Learned estimates of DFT results (not simulated directly):

ML-DFT-r2SCAN run on a-Ge10As35Se55 (at.%) (remark: a learned potential made the glass) finished: dielectric constant κ (static) = 10
ML-DFT-r2SCAN run on CoGa3/AlN(10-10) finished: specific interface energy γ_i = 2.0 J/m^2
ML-r²SCAN+rVV10 run on Sr2Ca2NF5 (Immm) finished: G = 36 GPa
ML-DFT-r2SCAN run on ScZn12/Si(001), with interfacial W finished: specific interface energy γ_i = 1.1 J/m^2
ML-DFT-r2SCAN run on huntite-type neodymium gallium borate, neutral oxygen-site vacancy, O-rich finished: formation energy = 5.9 eV
ML-DFT-HSE06 run on Tl2CeCu2S4 (thallium cerium copper sulfide) (No. 12), cerium-site vacancy (remark: further charges may be stable) finished: E(0/1-) - E_VBM = 0.2 eV
ML-DFT-r2SCAN run on ScTi2Al5 (I4/mmm), (114) surface finished: work function φ = 4.3 eV
ML-r²SCAN+rVV10 with HSE06 band edges run on P6/mmm NdGa2(0001) on P4mm BaTiO3(100) (remark: this method failed a lab check; 4f levels left out) finished: barrier height Φ_Bn = 0.0 eV
ML-DFT-r2SCAN run on BaLa4Si3Pt7 (C2/m), neutral Si vacancy, Si-rich finished: formation energy = 2.2 eV
ML-r²SCAN+rVV10 run on Ba9SbAs2P3 (No. 14) finished: heat of formation = -1.3 eV per atom
ML-DFT-r2SCAN run on Ga4C3 (gallium carbide) (No. 166) (remark: without LO-TO splitting) finished: highest Γ-point phonon frequency = 755 1/cm
ML-r²SCAN+rVV10 run on Rb2WSe4 (rubidium tetraselenotungstate) (No. 62) (remark: without LO-TO splitting) finished: highest Γ-point phonon frequency = 336 1/cm
ML-r²SCAN+rVV10 run on Si19H17ClO2 (No. 2) finished: electron band mass = 1.7 m_e
ML-r²SCAN+rVV10 run on TiAl(101) bonded to HfSi(111) (remark: this method failed a lab check) finished: W_sep = 3.2 J/m^2
ML-DFT-r2SCAN run on Sc2SiO4S (No. 63) finished: predicted E_g = 2.7 eV
ML-r²SCAN+rVV10 with HSE06 band edges run on Fm-3m KF(100)/I4/mmm Sr4As2O(001) heterojunction finished: VBO (film − the substrate) = -5.9 eV
ML-DFT-r2SCAN run on Sc4TiN5 (scandium titanium nitride) (No. 139), (1 0 1) surface plane finished: work function φ = 2.9 eV
ML-DFT-r2SCAN run on V6MnSn (P4/mmm) finished: G = 70 GPa
ML-r²SCAN, quasi-harmonic to first order run on PdBeGe (Aea2) finished: direction-averaged linear expansion coefficient α_L(300 K) computed with the r2SCAN functional = 12 ×10⁻⁶ K⁻¹
ML-DFT-r2SCAN run on O3Au4 (No. 139), (1 0 3) surface plane finished: surface energy per unit area = 0.5 J/m^2
ML-DFT-r2SCAN run on Li6NpTl5Si3Hg3O18 (No. 121) finished: high-frequency dielectric constant = 4.7
ML-r²SCAN+rVV10 run on Ta3SeCl7 (No. 156) finished: hole effective mass = 9 m_e
ML-DFT-PBEsol run on CuMgGe2O6 (No. 15) finished: high-frequency dielectric constant = 4.3
ML-r²SCAN with HSE06 band edges run on TaB2/AlGaAs2(110) (remark: this method failed a lab check) finished: barrier height Φ_Bn = 0.6 eV